Surrogate-model predictions for possibly hypothetical materials

amorphous Sb51Si37C12 at 3.084 g/cm³ | ML-DFT-r2SCAN (remark: a learned potential made the glass) | static dielectric constant 22.1
(11-1) Nb2Ba2O7 surface (P-1, no. 2), from the bulk band edges | ML-DFT-HSE06 | ionization potential 7.19 eV
single-layer α-In2Se3 (tetrahedral indium down)/zirconium nitride (100) | ML-r2SCAN+rVV10 with HSE06 band edges (remark: this method failed a lab check) | electron barrier -0.02 eV
PdNi3P8 (P2/m, no. 10) | ML-DFT-HSE06 | estimated band gap 0.00 eV
amorphous Zn12Ge42Sb11Te35 (at.%) | ML-r2SCAN+rVV10 (remark: a learned potential made the glass) | formation energy 0.02 eV/atom
(0001) Pd3Te4 surface (R-3m, no. 166) | ML-RPBE | adsorption energy of O by RPBE 1.82 eV
(101) Au8Pt7Ag7Ga14K8 surface (P-421m, no. 113) | ML-RPBE | adsorption energy of H by RPBE -0.21 eV
(01-13) Li4C4Bi surface (P-3m1, no. 164) | ML-DFT-r2SCAN | work function 3.12 eV
Ac5La3Ce2Tl10S20 (P2/m), (10-1) surface | ML-r2SCAN+rVV10 | surface energy 0.49 J/m²
In5KS8 (C2/m, no. 12) | ML-r2SCAN+rVV10 | shear modulus 19.1 GPa
boron phosphide (111)B (F-43m)/silica(10-11) (P3221) junction, lattice match 2 | ML-r2SCAN+rVV10 with HSE06 band edges | valence offset (film less substrate) 3.94 eV
(103) Sc2ZnSi2 surface (I4/mmm, no. 139) | ML-DFT-r2SCAN | adsorption energy of H by r2SCAN -0.37 eV
ScRbP2S7 (C2, no. 5) | ML-r2SCAN+rVV10 | estimated band gap 2.40 eV
amorphous Si0.6La0.4O1.8 on AlGaAs2 | ML-r2SCAN with hybrid band edges (remark: a learned potential made the glass; this method failed a lab check) | electron barrier 2.16 eV
C12H10CuO5S (C2/c, no. 15), vacancy on the hydrogen sublattice (VH) | ML-r2SCAN+rVV10 with HSE06 band edges (remark: further charges may be stable) | transition level above valence band (0/-1) 2.77 eV
amorphous Ge34As50Se16 | ML-r2SCAN+rVV10 (remark: a learned potential made the glass) | Young's modulus 39.5 GPa
NiFe2Ga6Al10Y4 (P3m1, no. 156) | ML-DFT-r2SCAN | plasma frequency 2.33 eV
amorphous Ba29Se34S37 (at.%) | ML-r2SCAN with HSE06's shift (remark: a learned potential made the glass; this method failed a lab check) | estimated Tauc gap 2.23 eV
PdO2 (P21/c) | ML-r2SCAN+rVV10 | formation energy -0.49 eV per atom
junction between yttrium scandate and SrSn0.75Zr0.25O3 (substrate: Ba0.5Pb0.5Zr0.5Sn0.5O3(001)) | an ML model of a dielectric-dependent hybrid+SOC (remark: this method failed a lab check) | electron barrier from the first layer into the second -1.70 eV
junction between β-Ga1.25Al0.75O3 and β-Ga1.75In0.25O3 (substrate: β-Al1.5In0.25Ga0.25O3(010)) | an ML model of a dielectric-dependent hybrid+SOC (remark: this method failed a lab check) | hole barrier from the first layer into the second 0.01 eV
barium metasilicate (001) (P212121) covered by barium telluride (100) (Fm-3m) | ML-r2SCAN+rVV10 (remark: this method failed a lab check) | work of separation 0.53 J/m²
Ga8HgSr3O16 (P31, no. 144) | ML-DFT-HSE06 | estimated band gap 3.79 eV
Ca2AuPN4 (P21/m) | ML-DFT-r2SCAN | mean lattice thermal conductivity with one isotope of each element at 300 K by the Boltzmann equation in r2SCAN 6.0 W/(m K)
Pr4NS3Cl3 (P63mc, no. 186) | ML-DFT-r2SCAN | mean electron effective mass 3.4 electron masses
BaSiSe3 (P-1, no. 2) | ML-r2SCAN+rVV10 (remark: without LO-TO splitting) | highest zone-center phonon frequency 487 cm⁻¹
Bi2Ni3Na7C8S5 (Cmmm, no. 65) | ML-r2SCAN+rVV10 | bulk modulus 54 GPa
Cu6CdGe3Te4Se6 (I-42m, no. 121), hydrogen at an interstitial site (H_i), in the growth that favours it most | ML-r2SCAN+rVV10 with HSE06 band edges (remark: further charges may be stable) | formation energy with Fermi level in mid gap 1.65 eV
U4RbK2CsO14 (P213, no. 198) | ML-DFT-r2SCAN | mean electron effective mass 29 electron masses
Li-terminated lithium aluminate (101) (γ-LiAlO2 type) with a cobalt(0001) overlayer | ML-r2SCAN+rVV10 with HSE06 band edges | electron barrier 2.64 eV
Al2BaO4 (Fd-3m, no. 227), oxygen vacancy (V_O) diffusion, ion charge: -2, path: the easiest | ML-HSE06 on a learned potential's paths | migration barrier 0.39 eV
TiGa on amorphous Al2O3 | ML-DFT-r2SCAN (remark: a learned potential made the glass; this method failed a lab check) | effective work function 4.02 eV